A fitted model's guesses (not calculations)

At the ML-r2SCAN+rVV10 level, SiNSOF<sub>5</sub>(010) (#2) shows a specific surface energy of 0.2 J m-2.
According to ML-DFT (r2SCAN), BiCu<sub>2</sub>O<sub>6</sub>P (#62) has an effective mass of a hole (m*<sub>h</sub>) of 6 m0.
According to ML-DFT (r2SCAN), the (131) surface of W2Fe3Pt4 (C2/m) has a workfunction of 5.0 eV.
At the ML-hybrid DFT (HSE06) level, WNbMgO<sub>6</sub> (#14) shows an optical dielectric constant of 5.2.
According to ML-PBEsol with spin–orbit coupling, Sc<sub>6</sub>MgS<sub>8</sub> (#225) has a room-temperature resistivity of 22 μΩ-cm.
At the ML-DFT (r2SCAN) level, Ni<sub>5</sub>Be<sub>2</sub>Mg<sub>3</sub>P<sub>5</sub>(100) (#99) shows a workfunction of 4.4 eV.
According to ML-HSE06 with spin–orbit coupling, Al0.25Ga0.75Sb/InP on GaAs(001) (remark: this method failed a lab check) has a VBM of the first layer relative to the second layer of 1.3 eV.
At the ML-hybrid DFT (HSE06) level, HfSr<sub>3</sub>O<sub>5</sub> (#129) shows an optical dielectric constant of 3.4.
According to ML-HSE06 with spin–orbit coupling, the interface of GaAsSb (Sb fraction 0.75) with Hg<sub>0.0625</sub>Mg<sub>0.9375</sub>S<sub>0.6875</sub>Te<sub>0.3125</sub> grown on InP(110) (remark: this method failed a lab check) has a CBM of the second layer relative to the first layer of 0.1 eV.
According to ML-r2SCAN+U, Sr<sub>3</sub>SiO<sub>5</sub>(10-13) (#186) (from the bulk band edges) has an ionization energy of 3.5 eV.
At the ML-r2SCAN+rVV10 level, monolayer h-BN on Nb2CS2 shows an unrelaxed work of adhesion of 0.3 J m-2.
At the ML-DFT (r2SCAN) level, Cu6Zn3Sn3Se4S8 (Cm) shows a bulk elastic modulus of 71 GPa.
At the ML-r2SCAN+rVV10 with HSE06 band edges level, the Ru(0001)/BaO-terminated BaZrO<sub>3</sub>(001) interface shows an n-type SBH of 2.1 eV.
According to ML-r2SCAN+rVV10, amorphous silicon zirconium boron oxide (Zr/(Si+Zr+B) = 0.25, B/(Si+Zr+B) = 0.06) (remark: a learned potential made the glass) has a Young's modulus of elasticity of 66 GPa.
According to ML-DFT (r2SCAN), GaLuSi (#63) has a room-temperature resistivity of 17 μΩ-cm.
At the ML-r2SCAN+U level, Nd<sub>2</sub>CoSe<sub>2</sub>O<sub>14</sub>Te<sub>2</sub> (#215) shows an effective mass of a hole (m*<sub>h</sub>) of 17 m0.